Estimates for ideal, clean interfaces

Q: What does ML-predicted r²SCAN+rVV10 give for Fm-3m Al(110) on I-42d ZnGeAs2(110) (remark: this method failed a lab check: work of separation)?
A: The separation work is 1.2 J/m^2.

Q: What does ML-predicted r²SCAN+rVV10 give for V(110)/Sr-terminated orthorhombic perovskite-structured SrHfO3(101) (remark: this method failed a lab check: a work of adhesion's change between two substrates)?
A: The ideal work of separation (W_sep) is 1.7 J/m^2.

Q: What does ML-predicted r²SCAN+rVV10 give for cubic TmAu(100) on top of trigonal SrZn2P2(0001) (remark: this method failed a lab check: work of separation)?
A: The separation work is 2.1 J/m^2.

Task: estimate the ML-predicted r²SCAN+rVV10 result for tetragonal Ba2PbO4(001) on top of rhombohedral NaYS2(10-14).
Answer: separation work 0.8 J/m^2

Task: estimate the ML-predicted r²SCAN+rVV10 result for antifluorite Na2O(110) on top of orthorhombic ZrGeTe4(010).
Answer: separation work 0.6 J/m^2

Q: What does ML-predicted r²SCAN+rVV10 give for P63/mmc Mg(10-10) on R-3m CsICl2(11-20) (remark: this method failed a lab check: work of separation)?
A: The separation work is 1.3 J/m^2.

Q: What does ML-predicted r²SCAN+rVV10 give for orthorhombic Ba3P4(110) on top of monoclinic NdSe2(100)?
A: The separation work is 0.7 J/m^2.

Task: estimate the ML-predicted r²SCAN+rVV10 result for Fdd2 Y3Ge5(001) on Cmce LaOS(201) (remark: this method failed a lab check: work of separation).
Answer: separation work 1.9 J/m^2